Machine-learning estimates, not calculations

formula  theory  remark  work of separation [J/m²]
F-43m AlAs(110) on F-43m GaP(100)  ML-predicted r2SCAN+rVV10  -  1.1
MgB2(10-11) [P6/mmm] on La2O3(01-11) [P-3m1]  ML-predicted r2SCAN+rVV10  this method failed a lab check: work of separation  1.3